Surrogate-model predictions

Calculations on Be(i)-Mn(i) in monoclinic HfO2 (P2_1/c) with surrogate HSE06 hybrid DFT yield a binding energy of the complex (positive means attraction) for n-type limit, E_F = E_c of 0.31 eV.